Estimates, from a fitted model

Columns: ML-estimated lattice parameter a [Å]; ML-estimated thermal conductivity [W/m·K]; ML-estimated formation enthalpy [eV per atom]; ML-estimated polycrystalline bulk modulus [GPa]; ML-estimated average atomic volume [Å³/atom]
Ti5Cd2Co (I4/mcm), 8.57 9 -0.17 111 17.28
CaFeP (F4̄3m), 4.188 6.0 -0.86 69 17.89
NdPtP (I41md), 4.174 8 -1.41 133 19.95
Ir₀.₈₂Cu₀.₁₈O₂ (P4₂/mnm), 5.271 38 -0.78 258 10.67
GaH₆NO₆P₂ (P6₃mc), 7.89 1.5 -1.43 26.5 10.17
Al₃Gd₅ (P6₃/mcm), 8.96 5.0 -0.42 54 26.5
ClCsO₂Sn (Pm3̄m), 4.371 3.1 -1.89 57 20.2
Ti₀.₆₁B₂W₀.₃₉ (P6/mmm), 3.076 69 -0.78 276 8.39
ScMn6Sn3.6Ge2.4 (P6/mmm), 5.337 6.4 -0.25 83 16.34
CsPrSe₂ (R3̄m), 4.399 1.6 -1.99 35.6 34.5
Sm₄PdCd₀.₉₄In₀.₀₆ (F4̄3m), 14.00 1.0 -0.47 53 28.1
Co4TaMn3O12 (R-3m), 6.104 3.1 -1.91 184 10.10
B₂Mn₃Pr (P6/mmm), 5.162 7.3 -0.36 127 12.99
Dy₂Mn₂.₇₅Cd₀.₂₅Cu₉P₇ (P6̄), 10.46 2.2 -0.54 112 14.49
Fe₄.₇₉Pd₃.₂₁ (P4/mmm), 3.013 63 -0.10 159 13.41
ClF₃RbSb (I4̄2m), 7.09 0.65 -2.34 15.5 21.8